However they are worded, all statements below give machine-learned estimates of the named method's results, not calculations or measurements. Some random noise has been added.

For indium(101) on orthorhombic perovskite-type lanthanum gallate (120) with oxygen at an areal density of 9.5 nm^-2 trapped beneath the film (remark: not checked against measurements), the work of adhesion (energy per area to part the interface into relaxed surfaces, leaving the impurity where the energy is lower) at the ML-estimated r²SCAN level of theory is 1.2 J/m².
The entry for palladium(111) bonded to Ti-terminated aluminium diboride-type titanium diboride (0001) with nitrogen at 0.33 monolayer coverage in between (remark: this method has passed no lab check, and failed one on pairs that react) records the ML-estimated r2SCAN+rVV10 relaxed separation work as 3.26 J/m².
Method: ML-estimated HSE; property: binding energy of the complex (isolated defects minus complex) for neutral pair from neutral constituents; structure: a Co–Pt defect pair ($\mathrm{Co_{Si}}$–$\mathrm{Pt_{Si}}$) in elemental silicon (Si); value: 0.8 eV.
[ML-estimated r2SCAN+rVV10] The work of separation for gold(111) on hafnium oxide (-111) (baddeleyite type) with a sheet density of 4.6e14 carbon atoms per cm² where the two meet (remark: this method failed a lab check: a work of adhesion's change between two substrates) is about 0.3 J/m².
In this work, the solute segregation energy (energy with the dopant at its preferred interface site less that with it in the semiconductor) for arsenic at a site normally held by Si at the interface that silicon(001) forms with trichromium silicide (A15) (remark: an idealized interface) at the ML-estimated r²SCAN level is about -0.6 eV.
Note on a defect pair of an interstitial Ag atom and a substitutional S atom in α-Ge: binding energy of the complex (neutral pair from neutral constituents, positive means attraction) with ML-estimated HSE is 1.2 eV.
The segregation energy that ML-estimated r²SCAN assigns to tellurium on the Si sublattice where AuGa2 meets SiGe(001) (remark: an idealized interface) is about -2.2 eV.
ML-estimated HSE predicts the pair binding energy (neutral defects, > 0 is attractive) for carbon substituting for arsenic adjacent to the oxygen interstitial in CuAu-I ordered In₀.₅Ga₀.₅As (an ordered alloy) to be 0.9 eV.
The ML-estimated r²SCAN data give the solute segregation energy (energy with the dopant at its preferred interface site less that with it in the semiconductor) for Pt2Ge (Fe2P type) on silicon(111) with interstitial zinc at the interface (remark: an idealized interface) as about -1.9 eV.
Result for a N dopant on an O site neighboring a Ba dopant on a Sn site in tetragonal SnO, ML-estimated HSE level, E$_{bind}$ (energy cost of separating the pair) for neutral pair from neutral constituents: -0.22 eV.
With exchange and correlation described by ML-estimated r²SCAN, the segregation energy per atom (most stable interface position minus a position inside the semiconductor) for one tantalum atom in an interstitial position at the buried interface of hafnium monosilicide-covered SiGe(110) (remark: an idealized interface) is -3.8 eV.
Applied to a substitutional indium atom at the interface of SiGe(110) with an overlayer of TiPt8 (remark: an idealized interface), ML-estimated r²SCAN gives the bulk-to-interface segregation energy as -1.17 eV.
ML-estimated r²SCAN | amorphous calcium oxide on silicon(001) with selenium at a site normally held by Si at the interface (remark: an idealized interface; a learned potential made the glass) | segregation energy (negative when the best interface site is more stable than a site inside the semiconductor) | -0.8 eV
The value we adopt for the ML-estimated r²SCAN bulk-to-interface transfer energy (dopant energy at the best interface site minus that in the semiconductor) of substitutional carbon on the Si site where lanthanum disilicide meets SiGe(001) (remark: an idealized interface) is -1.40 eV.
System: aluminum on the Si sublattice at the junction of molybdenum monoboride (relaxed from COD 9008953) and SiGe(001) (remark: an idealized interface); functional: ML-estimated r²SCAN; segregation energy (energy change on moving the dopant from inside the semiconductor to its most stable interface site): -1.1 eV.
If you need the dopant segregation energy (positive if the dopant prefers the semiconductor interior to every interface site) for boron at a site normally held by Si placed at the YZn-on-silicon(110) interface (remark: an idealized interface), ML-estimated r²SCAN gives about -1.65 eV.
The ML-estimated HSE prediction for the total binding energy (energy released on assembling the neutral cluster from isolated neutral defects) of the dopant-decorated vacancy NC2V in diamond-cubic Ge (Fd-3m) is 1.8 eV.
As for a single indium atom replacing Si at the interface between iridium oxide and silicon(111) (remark: an idealized interface), the bulk-to-interface transfer energy (dopant energy at the best interface site minus that in the semiconductor) with ML-estimated r²SCAN comes out at -2.2 eV.
